Values estimated by a neural network for possibly hypothetical materials (not simulated directly):

With ML-DFT-r2SCAN, we obtain for Cd2MgCaS4 (space group P1) an ε_elec from r2SCAN of 4.4.
Calculations on AlCo6W (space group Fm-3m) with ML-r2SCAN+rVV10 yield a compression modulus of 213 GPa.
Calculations on a neutral rhodium-site vacancy in Rh5CrSc2B2 (space group P4/mbm) (Rh-rich conditions) with ML-DFT-r2SCAN yield a ΔEf of 2.4 eV.
With ML-DFT-r2SCAN, we obtain for the dilute limit of Ga doping in Ir (space group Fm-3m) an E_sol relative to the pure solute element of -0.5 eV.